Surrogate-model predictions

Calculations on hcp Os(0001)/orthorhombic YGe3(010) with ML-estimated r2SCAN+rVV10 yield a work of separation of 4.1 J/m2. Calculations on orthorhombic PtGe(001)/orthorhombic Cr3C2(100) with ML-estimated r2SCAN+rVV10 yield a work of separation of 3.1 J/m2. With ML-estimated r2SCAN+rVV10, we obtain for tetragonal MoO2(001)/hexagonal Tc(0001) a work of separation of 2.5 J/m2. With ML-estimated r2SCAN+rVV10, we obtain for cubic CaS(100)/tetragonal SrS2(112) a work of separation of 0.5 J/m2. Calculations on P6/mmm AlB2(10-12) on Fm-3m LiBr(100) with ML-estimated r2SCAN+rVV10 (remark: this method failed a lab check: work of separation) yield a work of separation of 0.3 J/m2. Calculations on cubic C(110)/CdSb-type ZnAs(100) with ML-estimated r2SCAN+rVV10 yield a work of separation of 2.1 J/m2. Calculations on hexagonal BN(0001)/orthorhombic Ag5SbS4(110) with ML-estimated r2SCAN+rVV10 yield a work of separation of 0.3 J/m2. Calculations on cubic GaSb(110)/perovskite GdGaO3(100) with ML-estimated r2SCAN+rVV10 yield a work of separation of 0.5 J/m2.